Estimates for ideal, clean interfaces

ML-r2SCAN+rVV10 run on pentatantalum trisilicide (101) on top of rhombohedral gallium oxide (011̄2) (remark: this method failed a lab check: work of separation) finished: work of separation = 2.65 J m⁻²
ML-r2SCAN+rVV10 run on lanthanum(111)/lanthanum scandate (010) (orthorhombic perovskite type) interface (remark: this method failed a lab check: a work of adhesion's change between two substrates) finished: work of separation = 2.07 J m⁻²